Machine-learning estimates, not calculations

Task: estimate the ML-estimated r²SCAN+rVV10 result for the orthorhombic LaRh (010)/hexagonal TaSi₂ (101̄0) interface.
Answer: work of separation (WoS) 2.76 J m-2

Task: estimate the ML-estimated r²SCAN+rVV10 result for the monoclinic As₂Te₃ (001)/orthorhombic MoO₃ (100) interface.
Answer: work of separation (WoS) 0.32 J m-2

Q: What does ML-estimated r²SCAN+rVV10 give for P4/mmm FePt(101) on P6/mmm SrPd5(11-21)?
A: The work of separation (WoS) is 2.86 J m-2.

Task: estimate the ML-estimated r²SCAN+rVV10 result for the cubic Mo (100)/monoclinic Ir₄Si₅ (101̄) interface.
Answer: work of separation (WoS) 4.15 J m-2

Q: What does ML-estimated r²SCAN+rVV10 give for the hexagonal Ti₂AlC (0001)/tetragonal SrZnF₄ (001) interface (remark: this method failed a lab check: work of separation)?
A: The work of separation (WoS) is 2.57 J m-2.

Q: What does ML-estimated r²SCAN+rVV10 give for the cubic ScPd₃ (111)/cubic BaNbO₃ (100) interface?
A: The work of separation (WoS) is 1.99 J m-2.

Task: estimate the ML-estimated r²SCAN+rVV10 result for the TaN (101̄0) (P6̄m2)/cubic Rh₂P (110) interface.
Answer: work of separation (WoS) 1.89 J m-2

Task: estimate the ML-estimated r²SCAN+rVV10 result for the tetragonal Hf₅Te₄ (100)/hexagonal Re (101̄1) interface.
Answer: work of separation (WoS) 2.54 J m-2